Calculated results with some random noise added

At the approximate HSE06 level, Ca at a site normally held by Zr in the first coordination shell of a single Sc atom replacing Zr in monoclinic ZrO2 in P21/c (remark: the host may rearrange around Ca_Zr–Sc_Zr(-1)) shows a ε(-1/-3) above the valence band maximum of 1.27 eV.

According to approximate HSE06, the Ga_Si-Si_C pair in 4H-SiC (remark: Ga_Si–Si_C can rearrange into a lower defect) has a 0/-1 level relative to the VBM of 1.88 eV.

According to approximate HSE06, Hf on the Y site paired with interstitial H in cubic Y2O3 has a +2/0 level, VBM-referenced of 2.85 eV.

At the approximate HSE06 level, the Zn_Si-Na_i complex in Si-I (remark: at or just beyond a band edge in HSE06) shows a transition level for +1/0 relative to the VBM of 0.12 eV.

At the approximate HSE06 level, the Al_Zn-Cl_S pair in zinc-blende ZnS (remark: Al_Zn–Cl_S(+2) is lower with its parts further apart; the host may rearrange around Al_Zn–Cl_S(0)) shows a (+2/0) level measured from the valence band maximum of 2.73 eV.

According to approximate HSE06, the 1NN complex of one Zr atom in place of a host Ga atom with one N atom in place of a host O atom in monoclinic Ga2O3 has a transition level above valence band (+2/+1) of 1.63 eV.

According to approximate HSE06, a nearest-neighbor pair of a H atom at an interstitial site and the As vacancy in cubic BAs (remark: v_As–H_i(0) can rearrange into a lower defect; v_As–H_i can rearrange into a lower defect) has a +1/0 thermodynamic level (from VBM) of 0.74 eV.

According to approximate HSE06, Na on the Mg sublattice immediately neighbouring one Na atom in place of a host Mg atom in periclase (MgO) has a transition level above valence band (-1/-2) of 1.27 eV.

According to approximate HSE06, In on the Hf sublattice with Y occupying one Hf site as its nearest neighbour in monoclinic HfO2 in P21/c (remark: the host may rearrange around In_Hf–Y_Hf(0)) has a 0/-2 level, VBM-referenced of 1.4 eV.

At the approximate HSE06 level, the N_O-V_O complex in InGaZnO4 in P2/m (an ordered alloy) shows a ε(+2/+1) − E_V of 0.97 eV.

At the approximate HSE06 level, the Cd_Ga-V_Ga complex in wurtzite GaN (remark: Cd_Ga–v_Ga(+1) can rearrange into a lower defect; the host may rearrange around Cd_Ga–v_Ga(+1); Cd_Ga–v_Ga(0) can rearrange into a lower defect; the host may rearrange around Cd_Ga–v_Ga(0); Cd_Ga–v_Ga can rearrange into a lower defect) shows a +1/0 charge-state transition energy above the VBM of 1.02 eV.

At the approximate HSE06 level, C on the O site in Hf0.5Zr0.5O2 in hafnia's polar orthorhombic form, with Hf and Zr in alternate (001) planes (remark: the host may rearrange around C_O(+6); C_O(+6) may not be converged; the host may rearrange around C_O(+4)) shows a +6/+4 level relative to the VBM of 1.92 eV.

According to approximate HSE06, C on P's site next to P on In's site in zinc-blende InP in F-43m has a transition level above valence band (+1/0) of 1.05 eV.

According to approximate HSE06, the V_O-V_O pair in hexagonal La2O3 has a -2/-3 thermodynamic level (from VBM) of 5.14 eV.

According to approximate HSE06, a complex of Te replacing a Sb atom and a vacant Ga site in cubic GaSb has a E(0/-1) − E_VBM of 0.11 eV.

According to approximate HSE06, the Cl_O-Mg_Cu pair in cuprite Cu2O (remark: Cl_O–Mg_Cu(0) can rearrange into a lower defect; Cl_O–Mg_Cu can rearrange into a lower defect) has an energy of the 0/-1 transition above the valence band top of 1.99 eV.

At the approximate HSE06 level, N on the O site next to a Si atom occupying a Hf site in hafnon, HfSiO4 (remark: N_O–Si_Hf(+4) may not be converged) shows a +4/+3 thermodynamic level (from VBM) of 0.53 eV.

At the approximate HSE06 level, a complex of substitutional As on the Te sublattice and As at a Te site in zinc-blende CdTe (remark: a lower state of As_Te–As_Te(+1) may be missing) shows a ε(+2/+1) referenced to the valence band edge of -0.08 eV.

According to approximate HSE06, the N-on-O substitution and H at an interstitial site side by side in rhombohedral LaAlO3 in R-3c has a ε(0/-2) above the valence band maximum of 5.14 eV.

According to approximate HSE06, Ga on Al's site next to a vacancy of Al in α-Al2O3 (remark: Ga_Al–v_Al(+1) can rearrange into a lower defect; Ga_Al–v_Al can rearrange into a lower defect) has a ε(+1/0) − E_V of 0.94 eV.

At the approximate HSE06 level, the Ga_As substitutional defect directly beside the Cu_Ga substitutional defect in zinc-blende GaAs (remark: Cu_Ga–Ga_As can rearrange into a lower defect) shows a transition level for -1/-2 relative to the VBM of 1.1 eV.

According to approximate HSE06, the V_N-H_i complex in c-BN (remark: v_N–H_i(-1) can rearrange into a lower defect; v_N–H_i can rearrange into a lower defect) has a ε(0/-1) referenced to the valence band edge of 4.9 eV.